Estimates from a network trained on simulations for real and hypothetical materials (not calculations)

At the ML-r²SCAN+U level, RbYVCl6 (P-31c) shows a formation energy from the elements of -2.3 eV atom⁻¹.
At the ML-r²SCAN+rVV10 with HSE06 band edges level, monolayer SnO on Ti3C2Cl2 (remark: this method failed a lab check) shows a Φ$_{Bn}$ of 2.5 eV.
According to ML-r²SCAN with HSE06 band edges, a ZrZn/AlGaAs$_{2}$(110) Schottky junction (remark: this method failed a lab check) has a Φ$_{Bn}$ of 0.7 eV.
According to ML-r²SCAN+U, ZrNi$_{2}$O$_{5}$ (Cc) has a predicted VBM–CBM gap of 0.5 eV.
At the ML-r²SCAN+rVV10 level, the (110) Cs$_{10}$K$_{2}$TiPb$_{5}$Sn$_{3}$S$_{4}$ surface (P$\bar{1}$) shows an ionization potential of 2.3 eV.
At the ML-DFT-r2SCAN level, TaNi2Ga on GaP(001) shows an interfacial energy per unit area (γ$_{int}$) of 0.9 J/m^2.
At the ML-DFT-r2SCAN level, Mg$_{3}$GaGe$_{3}$Mo (P222$_{1}$) shows a predicted VBM–CBM gap of 0.0 eV.
According to ML-DFT-r2SCAN, Na2BaRuO6 (P21/c) has a compression modulus of 62 GPa.
According to ML-r²SCAN+rVV10, without spin-orbit coupling, averaged at 300 K, over all directions, Ho$_{9}$Ga$_{5}$Ag$_{2}$S$_{22}$ (P4mm) has an average hole effective mass of 1.8 m_0.
According to ML-r²SCAN+rVV10, ScNbSn (P4/nmm) has a G of 34 GPa.
At the ML model of a dielectric-dependent hybrid + SOC level, a Ba$_{0.5}$Sr$_{0.5}$TiO$_{3}$/K$_{0.5}$Ag$_{0.5}$TaO$_{3}$ heterostructure on a (001) LaScO$_{3}$ substrate (remark: this method failed a lab check) shows a band offset CBM(K$_{0.5}$Ag$_{0.5}$TaO$_{3}$) − CBM(Ba$_{0.5}$Sr$_{0.5}$TiO$_{3}$) of 0.2 eV.
At the ML-DFT-r2SCAN level, amorphous Si49Zn30La21 oxide (remark: a learned potential made the glass) shows a dielectric constant κ (static) of 11.
According to ML-r²SCAN with HSE06 band edges, a nitrogen dopant on an oxygen site in TiGeO$_{4}$ (Cmmm) (remark: further charges may be stable) has a (1−/0) CTL above the VBM of 1.4 eV.
According to ML-r²SCAN+rVV10 with HSE06 band edges, a VTe$_{2}$ contact to monolayer ZrS$_{2}$ (remark: this method failed a lab check) has a Φ$_{Bn}$ of 0.3 eV.
According to ML-DFT-r2SCAN, Lu$_{15}$BiZr$_{16}$O$_{56}$ (C2) has a CBM effective mass of 4 m_0.
According to ML-HSE06 on a learned potential's paths, indium vacancy (Vac$_{In}$) diffusion in ScInTeO$_{6}$ (P312) (ion charge: 2, path: the easiest) has an activation energy for migration of 2.6 eV.
At the ML-DFT-r2SCAN level, a (111)-oriented SmPd₂Pb surface (No. 225) shows a work function Φ of 4.4 eV.
According to ML-DFT-r2SCAN, TaO(NO4) (P4/n) has a total (electronic + ionic) dielectric constant of 12.
At the ML-r²SCAN, quasi-harmonic to first order level, La$_{2}$Al$_{2}$Sn$_{3}$ (C2/m) shows an average linear CTE at 300 K (r2SCAN) of 13 ppm/°C.
At the ML-DFT-r2SCAN level, a Sc$_{3}$FeC$_{4}$/Si(111) Schottky junction shows an interfacial energy per unit area (γ$_{int}$) of 0.4 J/m^2.
According to ML-DFT-r2SCAN, a GdSi/AlN(0001) Schottky junction has an interfacial energy per unit area (γ$_{int}$) of 1.7 J/m^2.
According to ML-r²SCAN+rVV10 with HSE06 band edges, P-4m2 Si3Ge(110) [diamond structure (100)] on Fm-3m RuO2(110), fit 2 has a band offset VBM(Si$_{3}$Ge) − VBM(RuO$_{2}$) of 1.3 eV.
At the ML-RPBE level, the (10-14) surface of CdTiO3 (R-3) shows an adsorption energy of atomic hydrogen at the GGA-RPBE level of 0.1 eV.
At the ML-r²SCAN+rVV10 level, P-4m2 InGaP2(100) [zincblende (110)] on P63/mmc Tb(10-11) (remark: this method failed a lab check) shows a work of separation (WoS) of 2.7 J/m^2.
According to ML-HSE06 + SOC, an Al$_{0.625}$Ga$_{0.375}$As$_{0.625}$P$_{0.375}$/InAs$_{0.1875}$P$_{0.8125}$ heterostructure on a (001) GaAs substrate (remark: this method failed a lab check) has a band offset CBM(InAs$_{0.1875}$P$_{0.8125}$) − CBM(Al$_{0.625}$Ga$_{0.375}$As$_{0.625}$P$_{0.375}$) of -0.4 eV.
At the ML-r²SCAN with hybrid band edges level, a-Mg$_{0.9}$Ta$_{0.1}$O$_{0.7}$N$_{0.3}$ on top of GaN (remark: a learned potential made the glass; this method failed a lab check) shows a band offset CBM(Mg$_{0.9}$Ta$_{0.1}$O$_{0.7}$N$_{0.3}$) − CBM(GaN) of 0.5 eV.
According to ML-DFT-HSE06, BeCd$_{5}$B$_{4}$O$_{12}$ (Pmn2$_{1}$) has a predicted VBM–CBM gap of 3.6 eV.
According to ML-DFT-HSE06, the (010) ordered Mg$_{0.75}$Zn$_{0.25}$Te surface (Pmn2$_{1}$) (from the bulk band edges) has an ionization potential of 6.3 eV.
According to ML-r²SCAN+rVV10 with HSE06 band edges, a tetragonal MnPd(101)/trigonal SrGeTeO$_{6}$(0001) Schottky contact (remark: this method failed a lab check) has a Φ$_{Bn}$ of 2.6 eV.
At the ML-r²SCAN+rVV10 with HSE06 band edges level, the La$_{2}$SiO$_{5}$(100) (X1 oxyorthosilicate type)/Ir(111) interface shows a Φ$_{Bn}$ of 3.5 eV.
According to ML-DFT-r2SCAN, Ga$_{5}$Nb$_{2}$V (Pbam) has a formation energy from the elements of -0.3 eV atom⁻¹.
According to ML-r²SCAN+U, Ba3Mn2ZrO9 (R32) has a G of 76 GPa.